formula & symmetry & case & method & remark & result \\
\hline
LuNb2AlS4O4 & #148 & - & ML-r²SCAN & - & low-frequency dielectric constant 14.9 \\
amorphous Sb18Ge4S59Se19 & - & - & ML-r2SCAN with HSE06's shift & a learned potential made the glass; this method failed a lab check & predicted band gap energy by the Tauc method 1.70 eV \\
baryte-structured BaSO4(001) covered by Zn(0001) & - & - & ML-r2SCAN+rVV10 with HSE06 band edges & - & barrier height Φ_Bn 3.96 eV \\
Sm2InGa2 & #127 & - & ML-r²SCAN & - & modulus of elasticity in shear 45.8 GPa \\
caesium chloride-structured RuSi(110) covered by Ag(111) & - & - & ML-r2SCAN+rVV10 & this method failed a lab check & reversible work per unit area to separate the interface into two free surfaces 2.35 J/m2 \\
CaCuBi2 & P4/nmm & neutral Bi vacancy, Bi-rich & ML-r2SCAN+rVV10 & - & energy of formation 0.66 eV \\
AlWHfO6 & Pc & - & ML-r2SCAN+U & - & predicted energy gap 1.85 eV \\
amorphous Sr0.8Sn0.2O1.2 on 3C-SiC & - & - & ML-r2SCAN with hybrid band edges & a learned potential made the glass; this method failed a lab check & conduction-edge offset (barrier for electrons) 1.46 eV \\
β-Ga2O3/β-Al1.25In0.5Ga0.25O3 on β-Al0.75Ga1.25O3(−201) & - & - & an ML model of a dielectric-dependent hybrid with spin–orbit coupling & this method failed a lab check & conduction band offset E_c(second layer) − E_c(first layer) 0.56 eV \\
emplectite BiCuS2(001)/orthorhombic NbB(001) interface & - & - & ML-r2SCAN+rVV10 & this method failed a lab check & work per unit area to separate the interface into two free surfaces 2.39 J/m2 \\
Ba3SrMg4F16 & Cm & - & ML-HSE06 & - & predicted energy gap 9.17 eV \\
DyO(NO3) & Aem2 & O vacancy & ML-r2SCAN with HSE06 band edges & further charges may be stable; 4f levels left out & donor level (+1/0) above E_v 1.56 eV \\
hexagonal WN(0001)/orthorhombic TiGe2(111) interface & - & - & ML-r2SCAN+rVV10 & this method failed a lab check & work per unit area to separate the interface into two free surfaces 4.17 J/m2 \\
non-crystalline Si0.63Sc0.29Mg0.08Ox & - & - & an ML model of a learned potential & - & dens. 2.65 g/cm3 \\
Ba3Y2O5F2 & #139 & - & ML-r²SCAN & - & m_e* 0.59 m_e \\
NdGa35C72 & #191 & - & ML-r²SCAN & - & formation energy from the elements 0.20 eV atom⁻¹ \\